Machine-learning estimates, not calculations

When Im-3m Li(110) on Pm-3n Nb3Au(100) is calculated with ML-predicted r2SCAN+rVV10, the work of separation is 2.14 J/m². When orthorhombic Ru4Si3(010) on a hexagonal NbGe2(0001) substrate is calculated with ML-predicted r2SCAN+rVV10, the work of separation is 3.63 J/m².